Estimates for ideal, clean interfaces

We ran ML-estimated r2SCAN+rVV10 on Pnma MoGe2(001) on P42/mnm MgSb2O6(001) (remark: this method failed a lab check: work of separation) and found that its work of separation is 3.17 J/m².
When the TaC(110) (rock salt structure)/Al3Sc(111) interface is calculated with ML-estimated r2SCAN+rVV10 (remark: this method has passed no lab check, and failed one on pairs that react), the work of separation is 3.65 J/m².